Rough figures, taken from calculations and perturbed at random

Interstitial Be atoms carrying total charge +2 in crystalline InGaZnO4, with Ga and Zn ordered in rows was studied in approximate HSE06, where its long-range migration barrier (along [0 1 0]) equals 1.41 eV.
Sr replacing a Hf atom beside a Sr atom occupying a Hf site in HfO2 (Pca21) was studied in approximate HSE06, where its binding energy for Sr_Hf(-2) + Sr_Hf(0) → Sr_Hf–Sr_Hf(-2) equals 0.09 eV.
Within approximate HSE06, the C_O-W_Hf complex in HfZrO4 (Pc) (an ordered alloy) (remark: the host may rearrange around C_O–W_Hf(+6); C_O–W_Hf(+6) may not be converged; the host may rearrange around C_O(+4)) is found to have a fixed-charge binding energy (q = +6) of 0.2 eV.
A missing gallium atom beside substitutional zinc on the gallium sublattice in wurtzite GaN (P63mc) was studied in approximate HSE06 (remark: Zn_Ga–v_Ga(-4) may not be converged; Zn_Ga–v_Ga can rearrange into a lower defect), where its energy released by the reaction Zn_Ga(-1) + v_Ga(-3) → Zn_Ga–v_Ga(-4) equals -1.63 eV.
A single Al vacancy immediately neighbouring a single Ga atom replacing Al in α-Al2O3 was studied in approximate HSE06 (remark: Ga_Al–v_Al can rearrange into a lower defect), where its transition level above valence band (-2/-3) equals 1.79 eV.
Tin substituting for silicon beside a sulfur atom occupying an oxygen site in α-quartz SiO2 (P3221) was studied in approximate HSE06 (remark: S_O–Sn_Si(+3) may not be converged), where its position of the +3/+1 level above the VBM equals 1.13 eV.
A phosphorus atom occupying a silicon site next to a sulfur atom occupying a carbon site in 4H-SiC (P63mc) was studied in approximate HSE06, where its charge-neutral pair binding energy equals 1.07 eV.
Within approximate HSE06, the nearest-neighbour pair of H at an interstitial site and an extra N atom between lattice sites in wurtzite AlN (P63mc) (remark: H_i–N_i(-4) may not be converged) is found to have a pair binding energy for a Fermi level at the conduction band's bottom of -1.12 eV.